Surrogate-model predictions

hexagonal TaSi2 (10-10)/orthorhombic Na2PtO2 (001) stack by ML-predicted r2SCAN+rVV10 (remark: this method failed a lab check: work of separation) → work of separation 1.7 J/m²
A15 Nb3Au (110)/hexagonal Cd (10-10) stack by ML-predicted r2SCAN+rVV10 → work of separation 2.9 J/m²
IrO2 (110) with a Re (0001) overlayer by ML-predicted r2SCAN+rVV10 (remark: this method has passed no lab check, and failed one on pairs that react) → work of separation 3.5 J/m²
hexagonal LaZn5 (0001)/CsCl-type YbIn (111) stack by ML-predicted r2SCAN+rVV10 → work of separation 2.6 J/m²
Pmmn Ag3Sn(001) on P6/mmm LaGa2(0001) by ML-predicted r2SCAN+rVV10 → work of separation 2.1 J/m²
rock-salt NaI (100)/pyrochlore Gd2Ti2O7 (100) stack by ML-predicted r2SCAN+rVV10 → work of separation 0.4 J/m²
rhombohedral B6P (10-11)/spinel ZnRh2O4 (110) stack by ML-predicted r2SCAN+rVV10 → work of separation 3.5 J/m²
cubic LaPb3 (111)/rhombohedral Ba2BiSbO6 (0001) stack by ML-predicted r2SCAN+rVV10 (remark: this method failed a lab check: work of separation) → work of separation 1.1 J/m²
cubic Laves phase PrPt2 (110)/perovskite GdGaO3 (001) stack by ML-predicted r2SCAN+rVV10 (remark: this method failed a lab check: work of separation) → work of separation 2.1 J/m²
α-V2C (110)/cubic Rb2SnCl6 (110) stack by ML-predicted r2SCAN+rVV10 (remark: this method failed a lab check: work of separation) → work of separation 1.8 J/m²
cubic PtAl (110)/tetragonal Fe2B (101) stack by ML-predicted r2SCAN+rVV10 → work of separation 3.7 J/m²
I4/mcm Co2B(211) on P21/m MoTe2(001) by ML-predicted r2SCAN+rVV10 → work of separation 1.4 J/m²
cubic ScNiBi (100)/monoclinic As2Se3 (010) stack by ML-predicted r2SCAN+rVV10 → work of separation 1 J/m²
cubic Fe (110)/rhombohedral RbSmO2 (10-14) stack by ML-predicted r2SCAN+rVV10 (remark: this method failed a lab check: work of separation) → work of separation 1 J/m²
cubic Fe (110)/trigonal GeO2 (10-11) stack by ML-predicted r2SCAN+rVV10 (remark: this method failed a lab check: work of separation) → work of separation 2.1 J/m²
orthorhombic YSi (111)/cubic Cu3TaS4 (110) stack by ML-predicted r2SCAN+rVV10 (remark: this method failed a lab check: work of separation) → work of separation 1.3 J/m²